Machine-learning estimates.

Calculations on a film of TiGe2(001) [Fddd] on CaS(100) [Fm-3m] with ML-r2SCAN+rVV10 with HSE06 band edges (remark: this method failed a lab check) yield an n-type SBH of 1.01 eV. Calculations on non-crystalline Hf17.9La15.3Al3.3O63.6 with ML-r2SCAN+rVV10 (remark: a learned potential made the glass) yield a ρ of 7.52 g/cc.